Q: What does ML-r²SCAN+rVV10, without spin-orbit coupling, over all directions give for trigonal Pb₄Ni₃TiI₆Br₁₈ (P-3m1)?
A: The CBM effective mass is 7.4 m₀.

Task: estimate the ML-HSEsol result for monoclinic HfScBaSbTe₆ (Pc) (remark: without LO-TO splitting).
Answer: top zone-centre optical mode 230 cm^-1

Task: estimate the ML-r2SCAN meta-GGA result for amorphous yttrium hafnium silicon oxynitride (Hf/(Y+Hf+Si) = 0.12, Si/(Y+Hf+Si) = 0.12, N/(N+O) = 0.5) (remark: a learned potential made the glass).
Answer: static dielectric constant ε0 20.4

Task: estimate the ML-r²SCAN with HSE06 band edges result for the O vacancy (V_O) in rhombohedral ZnMg₃CaO₅ (R3m) (in the growth environment that most promotes this defect) (remark: further charges may be stable).
Answer: formation energy for EF in the middle of the band gap 1.70 eV

Task: estimate the ML-r²SCAN+U result for the orthorhombic SSiO₄ (010) surface (Cmcm).
Answer: E_surf 0.19 J m⁻²

Task: estimate the ML-HSE06 hybrid DFT result for cubic PaTlCl₆ (F-43m).
Answer: estimated band gap 3.71 eV

Task: estimate the ML-HSE06 hybrid DFT result for trigonal MnLiSe₂ (P-31m).
Answer: estimated band gap 0.00 eV

Task: estimate the ML-r²SCAN+rVV10 with HSE06 band edges result for hexagonal ZnO(11-20) on top of monoclinic V₂O₅(001).
Answer: valence band offset ΔEv (positive if lower in V₂O₅) 1.89 eV